Estimates from a network trained on simulations for possibly hypothetical materials

Calculations on tetragonal Mn6Al8V10Ga2Au (P4/mmm, tetragonal) with ML-r2SCAN yield a highest spin moment in any atom-centred sphere of 3.14 μ_B. Calculations on monoclinic Na2VScO6 (P2_1/c, monoclinic) with ML-r²SCAN+U yield a highest spin moment in any atom-centred sphere of 0.62 μ_B. Calculations on monoclinic Ti3V3CrSb2As3 (P2/m, monoclinic) with ML-r2SCAN yield a highest spin moment in any atom-centred sphere of 2.62 μ_B. With ML-r²SCAN+U, we obtain for triclinic Ba4Co3NiO12 (P1, triclinic) a highest spin moment in any atom-centred sphere of 1.79 μ_B. Calculations on orthorhombic Co3Ir3PdRh (Cmmm, orthorhombic) with ML-r2SCAN yield a highest spin moment in any atom-centred sphere of 2.19 μ_B. Calculations on rhombohedral Zr4V3AsFe4 (R32, rhombohedral) with ML-r2SCAN yield a highest spin moment in any atom-centred sphere of 2.41 μ_B. With ML-r2SCAN, we obtain for RuRhPdZn (F-43m) a highest spin moment in any atom-centred sphere of 0.83 μ_B. Calculations on Ti6Al6CoIr2Au3 (C2) with ML-r2SCAN yield a highest spin moment in any atom-centred sphere of 0.85 μ_B. Calculations on trigonal TaV4Sb3P (P-3m1, trigonal) with ML-r2SCAN yield a highest spin moment in any atom-centred sphere of 1.34 μ_B. Calculations on monoclinic BaMnF4 (Cc, monoclinic) with ML-r²SCAN+U yield a highest spin moment in any atom-centred sphere of 4.21 μ_B. With ML-r²SCAN+rVV10, we obtain for orthorhombic Mn3Fe3Ni2Pd2 (Cmcm, orthorhombic) a highest spin moment in any atom-centred sphere of 3.73 μ_B. Calculations on tetragonal Ta4Cd2Ni6CN7 (P4/mmm, tetragonal) with ML-r2SCAN yield a highest spin moment in any atom-centred sphere of 0.46 μ_B. With ML-r2SCAN, we obtain for orthorhombic Ti4V3Cr5 (Amm2, orthorhombic) a highest spin moment in any atom-centred sphere of 1.05 μ_B. With ML-r²SCAN+rVV10, we obtain for orthorhombic Ba5Sb2IrO (Cmc2_1, orthorhombic) a highest spin moment in any atom-centred sphere of 0.36 μ_B. With ML-r2SCAN, we obtain for PtMnCo2 (P4/mmm) a highest spin moment in any atom-centred sphere of 3.66 μ_B. With ML-r2SCAN, we obtain for monoclinic Lu3IrO7 (P2_1/m, monoclinic) a highest spin moment in any atom-centred sphere of 0.80 μ_B. Calculations on orthorhombic MnTi4SnO12 (Cmmm, orthorhombic) with ML-r²SCAN+U yield a highest spin moment in any atom-centred sphere of 2.67 μ_B. Calculations on tetragonal Fe3Si8Ni21As3Ir2 (P4/mmm, tetragonal) with ML-r2SCAN yield a highest spin moment in any atom-centred sphere of 2.96 μ_B. With ML-r²SCAN+U, we obtain for orthorhombic Ti6Zn2Cu4AsO8 (C222, orthorhombic) a highest spin moment in any atom-centred sphere of 0.51 μ_B. Calculations on tetragonal Sr2MnF6 (I4/mmm, tetragonal) with ML-r²SCAN+U yield a highest spin moment in any atom-centred sphere of 4.19 μ_B. With ML-r²SCAN+U, we obtain for orthorhombic CsCu2H3Se2O10 (Pmc2_1, orthorhombic) a highest spin moment in any atom-centred sphere of 0.75 μ_B. With ML-r2SCAN, we obtain for tetragonal YFeNiHg2 (I-4m2, tetragonal) a highest spin moment in any atom-centred sphere of 2.98 μ_B. Calculations on orthorhombic Y3TiMnSi2 (Cmmm, orthorhombic) with ML-r2SCAN yield a highest spin moment in any atom-centred sphere of 3.52 μ_B. Calculations on monoclinic MnTl2I8 (C2/m, monoclinic) with ML-r²SCAN+U+rVV10 yield a highest spin moment in any atom-centred sphere of 4.54 μ_B. With ML-r2SCAN, we obtain for HfV5Ge4HPd5 (Amm2) a highest spin moment in any atom-centred sphere of 1.59 μ_B. With ML-r2SCAN, we obtain for MnFeIr4 (Pmmm) a highest spin moment in any atom-centred sphere of 3.36 μ_B. With ML-r²SCAN+U, we obtain for Ba2CaCu3O9 (C2/c) a highest spin moment in any atom-centred sphere of 0.49 μ_B. With ML-r2SCAN, we obtain for hexagonal Ca3Y13Nb6Fe7 (P6_3/mmc, hexagonal) a highest spin moment in any atom-centred sphere of 2.24 μ_B. Calculations on tetragonal FrK2CoO2 (I4/mmm, tetragonal) with ML-r2SCAN yield a highest spin moment in any atom-centred sphere of 1.71 μ_B. With ML-r²SCAN+U, we obtain for hexagonal MnScPt3 (P6_3/mmc, hexagonal) a highest spin moment in any atom-centred sphere of 4.01 μ_B. Calculations on Cu3In2S2 (R-3m) with ML-r2SCAN yield a highest spin moment in any atom-centred sphere of 0.23 μ_B. With ML-r2SCAN, we obtain for monoclinic Sc2MnGe2 (C2/m, monoclinic) a highest spin moment in any atom-centred sphere of 3.36 μ_B.